Output of a DFT surrogate for known or invented materials (not first-principles results).

compound & functional & remark & estimated Tauc gap [eV] \\
\hline
non-crystalline Se0.79S0.14As0.07 & ML-r²SCAN with HSE06's shift & a learned potential made the glass; this method failed a lab check & 1.54 \\
amorphous Ta45S28Te27 & ML-r²SCAN with HSE06's shift & a learned potential made the glass; this method failed a lab check & 1.98 \\
amorphous Nb59Hf33Al8 oxide & ML-r²SCAN with HSE06's shift & a learned potential made the glass; this method failed a lab check & 4.29 \\
non-crystalline Si0.49K0.34P0.15Na0.02O1.54 & ML-r²SCAN with HSE06's shift & a learned potential made the glass; this method failed a lab check & 6.36 \\
non-crystalline Ti0.57Ba0.21Zr0.16Si0.06O1.79 & ML-r²SCAN with HSE06's shift & a learned potential made the glass; this method failed a lab check & 4.37 \\
non-crystalline Sr0.63La0.29Hf0.08O1.22 & ML-r²SCAN with HSE06's shift & a learned potential made the glass; this method failed a lab check & 4.32 \\
non-crystalline Ca0.41Y0.27Al0.24B0.08O1.29 & ML-r²SCAN with HSE06's shift & a learned potential made the glass; this method failed a lab check & 5.31 \\
non-crystalline Sn0.47In0.33W0.2O2.04 & ML-r²SCAN with HSE06's shift & a learned potential made the glass; this method failed a lab check & 3.26 \\
amorphous Al66Ca17Si17 oxide & ML-r²SCAN with HSE06's shift & a learned potential made the glass; this method failed a lab check & 5.87 \\
non-crystalline lanthanum zirconium oxynitride (La0.77Zr0.23O1.256N0.239) & ML-r²SCAN with HSE06's shift & a learned potential made the glass; this method failed a lab check & 3.42 \\
non-crystalline La0.41Y0.25Hf0.22Ta0.12O1.73 & ML-r²SCAN with HSE06's shift & a learned potential made the glass; this method failed a lab check & 5.18 \\
non-crystalline Se0.45Sb0.44Ge0.11 & ML-r²SCAN with HSE06's shift & a learned potential made the glass; this method failed a lab check & 0.73 \\
amorphous P79La13Zr8 oxide & ML-r²SCAN with HSE06's shift & a learned potential made the glass; this method failed a lab check & 6.36 \\
amorphous Si48Li32B20 oxide & ML-r²SCAN with HSE06's shift & a learned potential made the glass; this method failed a lab check & 7.05 \\
non-crystalline Te0.51Ge0.27Se0.22 & ML-r²SCAN with HSE06's shift & a learned potential made the glass; this method failed a lab check & 0.78 \\
non-crystalline Zr0.71Hf0.2Ta0.09O2.04 & ML-r²SCAN with HSE06's shift & a learned potential made the glass; this method failed a lab check & 4.99 \\
non-crystalline Ta0.49Si0.4Al0.11O2.19 & ML-r²SCAN with HSE06's shift & a learned potential made the glass; this method failed a lab check & 5.01 \\
non-crystalline Ta0.95Ba0.05Ox & ML-r²SCAN with HSE06's shift & a learned potential made the glass; this method failed a lab check & 4.66 \\
non-crystalline Y0.57Zr0.37Mg0.06O1.66 & ML-r²SCAN with HSE06's shift & a learned potential made the glass; this method failed a lab check & 5.29 \\
non-crystalline zirconium niobium oxynitride (Zr0.88Nb0.12O0.966N0.729) & ML-r²SCAN with HSE06's shift & a learned potential made the glass; this method failed a lab check & 3.02 \\
amorphous Zn55N45 oxide & ML-r²SCAN with HSE06's shift & a learned potential made the glass; this method failed a lab check & 4.10 \\
non-crystalline boron yttrium oxynitride (B0.55Y0.45O0.6N0.6) & ML-r²SCAN with HSE06's shift & a learned potential made the glass; this method failed a lab check & 4.06 \\
non-crystalline aluminum lead oxynitride (Al0.59Pb0.41O0.543N0.501) & ML-r²SCAN with HSE06's shift & a learned potential made the glass; this method failed a lab check & 2.83 \\
non-crystalline Al0.71Mg0.25Se0.04 & ML-r²SCAN with HSE06's shift & a learned potential made the glass; this method failed a lab check & 2.13 \\